# Learned estimates of DFT results (not first-principles results)

According to ML-r2SCAN meta-GGA, the (11-20) surface of Zr5As3Bi (P63/mcm) has a vacuum work function of 3.69 eV.

According to ML-r2SCAN+rVV10, triclinic AuBr2ClHK2 (P-1, triclinic) has an effective mass of holes of 1.96 m₀.